Learned estimates of DFT results for materials that may not exist

Q: What does ML-r²SCAN with HSE06 band edges give for Zn_Ti in BaTi4O9 (barium tetratitanate) (No. 59) (in the growth that favours it most) (remark: further charges may be stable)?
A: The formation energy ΔEf with the Fermi level at the center of the bandgap is 1.15 eV.